Learned estimates of DFT results for materials that may not exist (not calculations):

BiAl7S12 [C2/m], sulfur on the bismuth site (S_Bi), at the defect's most favorable μ limit
functional: ML-r²SCAN+rVV10 with HSE06 band edges
remark: further charges may be stable
ΔH_f (E_F = E_VBM + E_g/2): 1.06 eV

InP [F-43m], magnesium atom occupying a phosphorus lattice site (Mg_P)
functional: an ML model of the study of a defect (r²SCAN+rVV10, against HSE06's band edges)
remark: further charges may be stable
E_form (mid-gap Fermi level, growth conditions favoring the defect): 2.33 eV

CsTlZrTe3 [P2_1/c], cesium on the tellurium site (Cs_Te), at the defect's most favorable μ limit
functional: ML-r²SCAN+rVV10 with HSE06 band edges
remark: further charges may be stable
ΔH_f (E_F = E_VBM + E_g/2): 2.13 eV

SrMgB2O5 [P2_1/c], lithium atom occupying a strontium lattice site (Li_Sr), at the defect's most favorable μ limit
functional: ML-r²SCAN with HSE06 band edges
remark: further charges may be stable
ΔH_f (E_F = E_VBM + E_g/2): 0.64 eV

BaSi7N10 [Pc], aluminum atom occupying a silicon lattice site (Al_Si), at the defect's most favorable μ limit
functional: ML-r²SCAN with HSE06 band edges
remark: further charges may be stable
ΔH_f (E_F = E_VBM + E_g/2): 0.27 eV

GeSiSe4 [I-4], germanium self-interstitial (Ge_i), at the defect's most favorable μ limit
functional: ML-r²SCAN+rVV10 with HSE06 band edges
remark: further charges may be stable
ΔH_f (E_F = E_VBM + E_g/2): 1.88 eV

orthorhombic Al2Mo3O12, manganese atom occupying a molybdenum lattice site (Mn_Mo), at the defect's most favorable μ limit
functional: ML-r²SCAN with HSE06 band edges
remark: further charges may be stable
ΔH_f (E_F = E_VBM + E_g/2): 2.88 eV

Ti2Pt2SnSi [Pm], chromium atom occupying a silicon lattice site (Cr_Si), at the defect's most favorable μ limit
functional: ML-r²SCAN with HSE06 band edges
remark: further charges may be stable
ΔH_f (E_F = E_VBM + E_g/2): 1.32 eV

MgZnTeSe [R3m], interstitial H, in the growth that favours it most
functional: ML-r²SCAN+rVV10 with HSE06 band edges
remark: further charges may be stable
ΔH_f (E_F = E_VBM + E_g/2): 1.74 eV

Cs4Mn3Cu6Si5Te8S12 [P-1], silicon vacancy (V_Si), at the defect's most favorable μ limit
functional: ML-r²SCAN with HSE06 band edges
remark: further charges may be stable
ΔH_f (E_F = E_VBM + E_g/2): 1.82 eV

Y2W2O9 [P-3m1], calcium atom occupying an yttrium lattice site (Ca_Y), at the defect's most favorable μ limit
functional: ML-r²SCAN with HSE06 band edges
remark: further charges may be stable
ΔH_f (E_F = E_VBM + E_g/2): 0.76 eV

TiS2 [P-3m1], chlorine atom occupying a sulfur lattice site (Cl_S), at the defect's most favorable μ limit
functional: ML-r²SCAN+rVV10 with HSE06 band edges
remark: further charges may be stable
ΔH_f (E_F = E_VBM + E_g/2): 0.00 eV

InGa3O6 [P-1], silicon atom occupying a gallium lattice site (Si_Ga), at the defect's most favorable μ limit
functional: ML-r²SCAN with HSE06 band edges
remark: further charges may be stable
ΔH_f (E_F = E_VBM + E_g/2): -1.16 eV

TlBeScS3 [Cmcm], scandium on the thallium site (Sc_Tl), at the defect's most favorable μ limit
functional: ML-r²SCAN+rVV10 with HSE06 band edges
remark: further charges may be stable
ΔH_f (E_F = E_VBM + E_g/2): 1.87 eV

EuTe [Fm-3m], nitrogen atom occupying a tellurium lattice site (N_Te), at the defect's most favorable μ limit
functional: ML-r²SCAN+rVV10 with HSE06 band edges
remark: further charges may be stable
ΔH_f (E_F = E_VBM + E_g/2): 2.19 eV

SrMoO4 [P2_1/c], fluorine atom occupying an oxygen lattice site (F_O), at the defect's most favorable μ limit
functional: ML-r²SCAN with HSE06 band edges
remark: further charges may be stable
ΔH_f (E_F = E_VBM + E_g/2): 0.19 eV

Ba2LaAg5S6 [C2/m], ruthenium atom occupying a sulfur lattice site (Ru_S), at the defect's most favorable μ limit
functional: ML-r²SCAN with HSE06 band edges
remark: further charges may be stable
ΔH_f (E_F = E_VBM + E_g/2): 4.31 eV

Cs6Rb4Ce2Cl9F9 [P-3m1], fluorine vacancy (V_F), at the defect's most favorable μ limit
functional: ML-r²SCAN with HSE06 band edges
remark: further charges may be stable
ΔH_f (E_F = E_VBM + E_g/2): -0.38 eV

NaBiO2 [C2/c], Bi vacancy, in the growth that favours it most
functional: ML-r²SCAN with HSE06 band edges
remark: further charges may be stable
ΔH_f (E_F = E_VBM + E_g/2): 1.56 eV

NaLiZnP2O7 [C2/m], oxygen vacancy (V_O), at the defect's most favorable μ limit
functional: ML-r²SCAN with HSE06 band edges
remark: further charges may be stable
ΔH_f (E_F = E_VBM + E_g/2): 1.38 eV

ScSi3N5 [P212121], N vacancy, in the growth that favours it most
functional: ML-r²SCAN with HSE06 band edges
remark: further charges may be stable
ΔH_f (E_F = E_VBM + E_g/2): 1.62 eV

Ag2HgGeTe3S [Cm], interstitial Ba
functional: an ML model of the study of a defect (r²SCAN+rVV10, against HSE06's band edges)
remark: further charges may be stable
E_form (mid-gap Fermi level, growth conditions favoring the defect): 2.47 eV

Ag2GeS3 [Cmc2_1], nitrogen atom occupying a sulfur lattice site (N_S), at the defect's most favorable μ limit
functional: ML-r²SCAN with HSE06 band edges
remark: further charges may be stable
ΔH_f (E_F = E_VBM + E_g/2): 2.47 eV

Be2SeS3 [P3m1], selenium on the sulfur site (Se_S), at the defect's most favorable μ limit
functional: ML-r²SCAN+rVV10 with HSE06 band edges
remark: further charges may be stable
ΔH_f (E_F = E_VBM + E_g/2): -0.10 eV

BiInS2 [P3m1], nitrogen atom occupying a sulfur lattice site (N_S), at the defect's most favorable μ limit
functional: ML-r²SCAN+rVV10 with HSE06 band edges
remark: further charges may be stable
ΔH_f (E_F = E_VBM + E_g/2): 2.45 eV

Li5ReO6 [C2/m], hydrogen at an interstitial site (H_i), at the defect's most favorable μ limit
functional: ML-r²SCAN with HSE06 band edges
remark: further charges may be stable
ΔH_f (E_F = E_VBM + E_g/2): -0.56 eV

KHfS2F [P2_1/m], barium atom occupying a potassium lattice site (Ba_K), at the defect's most favorable μ limit
functional: ML-r²SCAN with HSE06 band edges
remark: further charges may be stable
ΔH_f (E_F = E_VBM + E_g/2): -0.86 eV

TaSbO4 [Pna21], Ni on O's site
functional: an ML model of the study of a defect (r²SCAN, against HSE06's band edges)
remark: further charges may be stable
E_form (mid-gap Fermi level, growth conditions favoring the defect): 2.30 eV

MgSc2S4 [Fd-3m], Zr on Sc's site, in the growth that favours it most
functional: ML-r²SCAN with HSE06 band edges
remark: further charges may be stable
ΔH_f (E_F = E_VBM + E_g/2): -0.53 eV

MgIn2GeAs4 [I-42m], boron at an interstitial site (B_i)
functional: an ML model of the study of a defect (r²SCAN+rVV10, against HSE06's band edges)
remark: further charges may be stable
E_form (mid-gap Fermi level, growth conditions favoring the defect): 3.75 eV

AgZnInSe3 [Cm], silicon atom occupying a zinc lattice site (Si_Zn), at the defect's most favorable μ limit
functional: ML-r²SCAN+rVV10 with HSE06 band edges
remark: further charges may be stable
ΔH_f (E_F = E_VBM + E_g/2): 1.03 eV

Zn3BeO4 [Pmn2_1], fluorine atom occupying an oxygen lattice site (F_O), at the defect's most favorable μ limit
functional: ML-r²SCAN with HSE06 band edges
remark: further charges may be stable
ΔH_f (E_F = E_VBM + E_g/2): -0.38 eV